Values estimated by a neural network (not calculations)

Calculations on Mg₃ZnPt [Cmcm, #63] with ML-r²SCAN+rVV10 yield a plasmonic figure of merit −ε′/ε″ at 633 nm of 1.17.
With ML-DFT (r2SCAN), we obtain for La₂NiPt₃Ge₄ [P4̄m2, #115] a plasmonic figure of merit −ε′/ε″ at 633 nm of 0.14.
With ML-DFT (r2SCAN), we obtain for Zn₅Cd₄InBi [P6₃/mcm, #193] a plasmonic figure of merit −ε′/ε″ at 633 nm of 1.35.
With ML-DFT (r2SCAN), we obtain for Y₆Cu₅Ga [Cmmm, #65] a plasmonic figure of merit −ε′/ε″ at 633 nm of 0.20.
Calculations on ordered Hf₂.₅Zr₀.₅Nb₂Zn₂ [C2, #5] with ML-DFT (r2SCAN) yield a plasmonic figure of merit −ε′/ε″ at 633 nm of 0.12.
With ML-DFT (r2SCAN), we obtain for Ca₂AlV₆Zn₇Ga [C2, #5] a plasmonic figure of merit −ε′/ε″ at 633 nm of 0.02.
With ML-DFT (r2SCAN), we obtain for SiNiRh [P-3m1] a plasmonic figure of merit −ε′/ε″ at 633 nm of 0.06.
Calculations on ordered LaNi₂In₀.₅Al₁.₅ [P4̄m2, #115] with ML-DFT (r2SCAN) yield a plasmonic figure of merit −ε′/ε″ at 633 nm of 0.35.
Calculations on La2Y7Zn6Ag21 [P-62m] with ML-DFT (r2SCAN) yield a plasmonic figure of merit −ε′/ε″ at 633 nm of 0.87.
Calculations on Zn24In3GaSn15Pb5 [Immm] with ML-DFT (r2SCAN) yield a plasmonic figure of merit −ε′/ε″ at 633 nm of 0.92.
Calculations on Sc₄B₂Mo₂Rh [Pmma, #51] with ML-DFT (r2SCAN) yield a plasmonic figure of merit −ε′/ε″ at 633 nm of 0.06.
With ML-DFT (r2SCAN), we obtain for Ta₃Fe₃Sn₁₀ [Cmmm, #65] a plasmonic figure of merit −ε′/ε″ at 633 nm of 0.00.
With ML-DFT (r2SCAN), we obtain for GaPdAgZn [Fmm2, #42] a plasmonic figure of merit −ε′/ε″ at 633 nm of 0.74.
Calculations on Ag8Ga2Al [Imm2] with ML-DFT (r2SCAN) yield a plasmonic figure of merit −ε′/ε″ at 633 nm of 1.09.
Calculations on NbNi₄B₂ [Cmmm, #65] with ML-DFT (r2SCAN) yield a plasmonic figure of merit −ε′/ε″ at 633 nm of 0.36.
Calculations on Y₃Sb₂Mg₂ [C2/m, #12] with ML-DFT (r2SCAN) yield a plasmonic figure of merit −ε′/ε″ at 633 nm of 0.01.
With ML-DFT (r2SCAN), we obtain for MoNi₂Pt₆ [C2/m, #12] a plasmonic figure of merit −ε′/ε″ at 633 nm of 0.49.
With ML-DFT (r2SCAN), we obtain for Pt₇Al [Fm3̄m, #225] a plasmonic figure of merit −ε′/ε″ at 633 nm of 0.77.
With ML-DFT (r2SCAN), we obtain for La2NiCo3Ge4 [P2/m] a plasmonic figure of merit −ε′/ε″ at 633 nm of 0.03.
Calculations on La₃Co₆Si₅Sn₄ [Amm2, #38] with ML-DFT (r2SCAN) yield a plasmonic figure of merit −ε′/ε″ at 633 nm of 0.00.
With ML-DFT (r2SCAN), we obtain for Dy3Ir7Ga2 [R-3m] a plasmonic figure of merit −ε′/ε″ at 633 nm of 0.21.
Calculations on LaB₂Al₂C [P4/mmm, #123] with ML-DFT (r2SCAN) yield a plasmonic figure of merit −ε′/ε″ at 633 nm of 0.04.
With ML-DFT (r2SCAN), we obtain for Ni2VPb [Pmmn] a plasmonic figure of merit −ε′/ε″ at 633 nm of 0.03.
Calculations on Sc₃Pt₄ [Cmcm, #63] with ML-DFT (r2SCAN) yield a plasmonic figure of merit −ε′/ε″ at 633 nm of 0.13.